Approximate values from a learned model for possibly hypothetical materials:

When Ce3TeAsS [C2/m, No. 12] is calculated with ML-hybrid DFT (HSE06), the predicted bandgap energy is 0.00 eV.
We ran ML-r2SCAN+rVV10 with HSE06 band edges on As_Se in NaDySe2 [R-3m, No. 166] (defect formation energy minimized over growth conditions) (remark: further charges may be stable) and found that its energy of defect formation with the Fermi level at the gap centre is 0.86 eV.
We ran ML-DFT (r2SCAN) on LaSc7Mn4Sn7Ge [Cmcm, No. 63] and found that its compression modulus is 73 GPa.
When Rh(001) on top of Fe2P-structured Pd2Si(11−21) is calculated with ML-r2SCAN+rVV10 (remark: this method failed a lab check), the work of separation is 4.20 J/m2.
When aluminum silicon hafnium oxide glass (Al0.5Si0.47Hf0.03O1.75) is calculated with ML-r2SCAN+rVV10 (remark: a learned potential made the glass), the formation energy E_f is -3.07 eV per atom.
We ran ML-DFT (r2SCAN) on bismuth tantalum niobium oxide glass (Bi0.67Ta0.19Nb0.14O1.83) (remark: a learned potential made the glass) and found that its dielectric constant κ (static) is 28.2.
When Si-Se-Ge glass (38 at.% Se and 5 at.% Ge, balance Si) is calculated with ML-r2SCAN+rVV10 (remark: a learned potential made the glass), the Young's modulus E is 47.2 GPa.
We ran ML-r2SCAN+rVV10 on C22H28F2N4O2PdS2 [P-1, No. 2] and found that its mh is 15.4 m_0.
When the (110) facet of RbK7Co2O6 [C2/m, No. 12] (from the bulk band edges) is calculated with ML-hybrid DFT (HSE06), the valence band maximum below the vacuum level is 2.68 eV.
When As on S's site in RbSiAsS [R3m] is calculated with ML-r2SCAN with HSE06 band edges (remark: further charges may be stable), the trap level Et − Ev (0/−) is 1.04 eV.
When Y2ZrSb3 [Immm, No. 71] is calculated with ML-PBEsol with spin–orbit coupling, the electron-phonon resistivity at 300 K is 25.1 μΩ-cm.
We ran ML-r2SCAN+rVV10 on monolayer PtS2 on Ti3C2Cl2 and found that its unrelaxed W_sep is 0.23 J/m2.
We ran ML-DFT (r2SCAN) on SrAu2In2 [Pnma] and found that its predicted bandgap energy is 0.00 eV.
We ran ML-hybrid DFT (HSE06) on Rb2HfW3O12 [R-3m, No. 166] and found that its high-frequency dielectric constant is 4.27.
When Mg_In in PrInO3 (praseodymium indate) [Pnma, No. 62] (defect formation energy minimized over growth conditions) is calculated with ML-r2SCAN with HSE06 band edges (remark: further charges may be stable), the energy of defect formation with the Fermi level at the gap centre is -0.01 eV.
We ran ML-DFT (r2SCAN) on amorphous SiO2/HfO2 with an oxide layer of 75% W and 25% Pr (remark: a learned potential made the glass; this method failed a lab check; the HfO2 is largely crystalline) and found that its ΔVT is -0.310 V.
When migration of the oxygen vacancy in K2TiOSe2 [C2/m, No. 12] (ion charge: -2, path: the easiest) is calculated with ML-r2SCAN on a learned potential's paths, the migration energy is 0.82 eV.
We ran ML-DFT (r2SCAN) on La4CrOSe6 [Pmn21, No. 31] and found that its mh is 4.4 m_0.
When MgPd3Pt2 [P21/m, No. 11] is calculated with ML-DFT (r2SCAN), the Drude plasma frequency is 4.00 eV.
We ran ML-r2SCAN+U on FrK2Mn2F7 [I4/mmm, No. 139] and found that its mh is 27.1 m_0.
When the (010) facet of Ca18Zn15InAu2 [P2, No. 3] is calculated with an ML model of the study of adsorption in HSE06+D4 (starting from r2SCAN's structures), the ΔE_N* (HSE06+D4) is -1.02 eV.
We ran ML-r2SCAN+rVV10 on a film of LiCoO2(10-14) [R-3m] on CdZnTe2(100) [P-4m2] [zincblende (110)], coincidence cell 2 (remark: this method failed a lab check) and found that its work of separation is 0.48 J/m2.
We ran an ML model of a dielectric-dependent hybrid with spin–orbit coupling on PbSnO3/KTa0.75Nb0.25O3 on SrTiO3(001) (remark: this method failed a lab check) and found that its valence band offset (PbSnO3 relative to KTa0.75Nb0.25O3) is 0.71 eV.
When the (10-1) facet of Co2Cr5 [C2/c, No. 15] is calculated with ML-RPBE, the energy of nitrogen adsorption with the revised Perdew–Burke–Ernzerhof (RPBE) functional is -1.48 eV.
We ran ML-DFT (r2SCAN) on the (116) surface of CaRuRhC2 [I-4m2] and found that its vacuum work function is 3.65 eV.
When vanadium on the hafnium site in Hf3SiO8 [I-42m, No. 121] is calculated with ML-hybrid DFT (HSE06) (remark: further charges may be stable), the trap level Et − Ev (+/0) is 1.92 eV.
When migration of the iron vacancy in Y4In2FeN7 [I4/m, No. 87] (ion charge: 3, path: the easiest) is calculated with ML-r2SCAN on a learned potential's paths, the migration energy is 2.57 eV.
We ran ML-DFT (r2SCAN) on TbCoGa2 [Cmcm] (remark: 4f levels left out) and found that its predicted bandgap energy is 0.00 eV.
When the (101) facet of BaMg4Ag2 [P42/mnm, No. 136] is calculated with ML-RPBE, the energy of hydrogen adsorption with the revised Perdew–Burke–Ernzerhof (RPBE) functional is -0.25 eV.
We ran ML-r2SCAN with HSE06 band edges on Ta5Sb4 on a β-Ga2O3(010) substrate (remark: this method failed a lab check) and found that its Schottky barrier to the conduction band is 0.43 eV.
When Sc2ZrTeO8 [I-42m, No. 121] is calculated with ML-DFT (r2SCAN), the predicted bandgap energy is 3.30 eV.
When Ca0.5Pb0.5GeO3/PbHfO3 on BiBO3(001) is calculated with an ML model of a dielectric-dependent hybrid with spin–orbit coupling (remark: this method failed a lab check), the conduction band offset (PbHfO3 relative to Ca0.5Pb0.5GeO3) is 1.50 eV.